# Learned estimates of DFT results (not simulated directly)

## LiPaS3 [Cmcm, no. 63]
ML-r²SCAN shifted to the HSE06 gap results
threshold energy for direct absorption of 10 per micrometer: 2.37 eV

## Y10Sc5Ag3Se24 [P2/c, no. 13]
ML-r²SCAN+rVV10 shifted to the HSE06 gap results
threshold energy for direct absorption of 10 per micrometer: 2.93 eV

## SrYH5 [Pbcm, no. 57]
ML-r²SCAN shifted to the HSE06 gap results
threshold energy for direct absorption of 10 per micrometer: 3.89 eV

## CaMg(SO4)2 [P-3m1, no. 164]
ML-r²SCAN shifted to the HSE06 gap results
threshold energy for direct absorption of 10 per micrometer: 8.75 eV

## RbSbO(V2O7) [P21/c]
ML-r²SCAN+U shifted to the HSE06 gap results
threshold energy for direct absorption of 10 per micrometer: 4.55 eV

## Sr2Si3O8 [Pbcn, no. 60]
ML-r²SCAN shifted to the HSE06 gap results
threshold energy for direct absorption of 10 per micrometer: 8.09 eV

## C14H16Se4 [P3m1, no. 156]
ML-r²SCAN+rVV10 shifted to the HSE06 gap results
threshold energy for direct absorption of 10 per micrometer: 3.96 eV

## MnAs2SiO6 [R3, no. 146]
ML-r²SCAN shifted to the HSE06 gap results
threshold energy for direct absorption of 10 per micrometer: 5.33 eV

## Li2MgCl4 [Pnma, no. 62]
ML-r²SCAN shifted to the HSE06 gap results
threshold energy for direct absorption of 10 per micrometer: 7.75 eV

## Ac2NaAlO6 [P21/c]
ML-r²SCAN+U shifted to the HSE06 gap results
threshold energy for direct absorption of 10 per micrometer: 4.96 eV

## Sr2P6O17 [P2_1, no. 4]
ML-r²SCAN shifted to the HSE06 gap results
threshold energy for direct absorption of 10 per micrometer: 9.07 eV

## Fr2LiBiBr6 [P2_1/c, no. 14]
ML-r²SCAN shifted to the HSE06 gap+SOC results
threshold energy for direct absorption of 10 per micrometer: 3.20 eV

## SrCaAgF5 [P4/mmm, no. 123]
ML-r²SCAN shifted to the HSE06 gap results
threshold energy for direct absorption of 10 per micrometer: 7.45 eV

## SrZr2O5 [Pbam]
ML-r²SCAN shifted to the HSE06 gap results
threshold energy for direct absorption of 10 per micrometer: 6.12 eV

## AgPdTi2F11 [C2/m]
ML-r²SCAN shifted to the HSE06 gap results
threshold energy for direct absorption of 10 per micrometer: 3.11 eV

## Ba3Ge4P6 [P2_1/m, no. 11]
ML-r²SCAN shifted to the HSE06 gap results
threshold energy for direct absorption of 10 per micrometer: 2.43 eV